Estimates for ideal, clean interfaces

We ran ML-r2SCAN+rVV10 on Fm-3m KBr(100) on Pm-3m CsHgF3(100) and found that its work of separation is 0.94 J/m².
We ran ML-r2SCAN+rVV10 on RuAl(100) on Cu2CdSiSe4(010) (remark: this method failed a lab check: work of separation) and found that its work of separation is 2.74 J/m².